We used a machine-learned model to estimate what the named method would give for every value below; these are not calculations or measurements. Some random noise has been added.

In ML-HSE, the binding energy for neutral pair from neutral constituents (> 0 is attractive) associated with substitutional fluorine on the antimony site neighboring substitutional arsenic on the antimony site (FSb–AsSb) in zinc-blende GaSb (F4̄3m) is 0.14 eV.
Estimated binding energy (positive if they attract) (between neutral defects) for Ga-site Mg paired with a Ta interstitial defect in wurtzite GaN (P6_3mc, hexagonal) (ML-HSE): 4.53 eV.
For a system consisting of a defect pair of F replacing P and interstitial Au in 3C-gallium monophosphide, the ML-HSE binding energy of the complex for neutral defects (isolated defects minus complex) is 3.0 eV.
For a vacancy of O next to Bi on O's site in wurtzite ZnO (P63mc), ML-HSE gives the pairing energy (neutral defects, positive means attraction) as 1.4 eV.
Note that the ML-HSE association energy for neutral defects (energy released on pairing) for Pd on Ti's site next to interstitial Al in tetragonal SrTiO3 (I4/mcm) is 6.4 eV.
Modelling a vacancy of Ce next to interstitial Au in ceria (CeO2) (Fm-3m) with ML-HSE, one finds that the E$_{bind}$ (neutral pair from neutral constituents, energy cost of separating the pair) is about 4.7 eV.
The table lists the ML-HSE complex binding energy for neutral pair from neutral constituents (positive = bound) for interstitial Li next to interstitial Ru in zinc-blende GaAs (F-43m) as 0.7 eV.
ML-HSE pair binding energy for an extra tungsten atom on the monolayer next to the carbon-on-Se substitution in MoSe₂ monolayer (remark: all defects neutral): 1.4 eV.
The table lists the ML-HSE Eb (neutral pair from neutral constituents, energy released on pairing) for substitutional H on the O site paired with substitutional Si on the Ti site in anatase titanium(IV) oxide as about 0.15 eV.
For a system consisting of the complex formed by a Nb substitutional on Zn and an O substitutional on Te (Nb_Zn–O_Te) in ZnTe (zinc telluride), the ML-HSE association energy (neutral defects, isolated defects minus complex) is about 1.8 eV.
When a defect pair of O-site C and a Fe interstitial in corundum (Al2O3) is treated with ML-HSE, the binding energy (positive = bound) for neutral pair from neutral constituents is about 6.2 eV.
With ML-HSE, the binding energy (positive if they attract) (between neutral defects) for Mo on Zn's site next to P on Se's site in zinc-blende ZnSe (F-43m) is 3.4 eV.
